Estimates for ideal, clean interfaces

I-42d AgAlTe2(110) on Fm-3m CoO(100) by estimated r²SCAN+rVV10 -> work of separation 0.71 J/m²
Bi2Te3(0001)/AlP(111)B interface by estimated r²SCAN+rVV10 -> work of separation 0.37 J/m²
TaSi2(11−21) with a Pd(111) overlayer by estimated r²SCAN+rVV10 (remark: this method has passed no lab check, and failed one on pairs that react) -> work of separation 4.62 J/m²
YZn(100)/BaSrTi2O6(110) [perovskite (100)] interface by estimated r²SCAN+rVV10 (remark: this method failed a lab check: work of separation) -> work of separation 2.47 J/m²
Ti(10-11)/K3AuO(100) interface by estimated r²SCAN+rVV10 (remark: this method failed a lab check: work of separation) -> work of separation 1.21 J/m²
Y-terminated YB2(11−21) with a Sb(0001) overlayer by estimated r²SCAN+rVV10 (remark: this method has passed no lab check, and failed one on pairs that react) -> work of separation 1.37 J/m²
PrHg(110)/TaAs(103) interface by estimated r²SCAN+rVV10 -> work of separation 1.88 J/m²
P6/mmm TiB2(10-12) on Fm-3m PbS(111) by estimated r²SCAN+rVV10 (remark: this method failed a lab check: work of separation) -> work of separation 2.23 J/m²
Pt(100)/Hf3Ge2(111) interface by estimated r²SCAN+rVV10 -> work of separation 5.73 J/m²
Im-3m Nb(110) on Pna21 CdP2(100) by estimated r²SCAN+rVV10 (remark: this method failed a lab check: work of separation) -> work of separation 2.34 J/m²
P63/mmc AuSn(0001) on I4/mmm NbGa3(001) by estimated r²SCAN+rVV10 -> work of separation 2.28 J/m²
Sb2Se3(101)/NaCl(110) interface by estimated r²SCAN+rVV10 -> work of separation 0.21 J/m²
TiGe2(111)/Ba3Nb2O8(01-12) interface by estimated r²SCAN+rVV10 (remark: this method failed a lab check: work of separation) -> work of separation 0.72 J/m²
hexagonal Co(0001)/LuPd(110) interface by estimated r²SCAN+rVV10 -> work of separation 3.12 J/m²
InBi(102)/AgAlTe2(110) interface by estimated r²SCAN+rVV10 (remark: this method failed a lab check: work of separation) -> work of separation 0.4 J/m²
RhTe(10-10)/RuAl2(001) interface by estimated r²SCAN+rVV10 (remark: this method failed a lab check: work of separation) -> work of separation 2.07 J/m²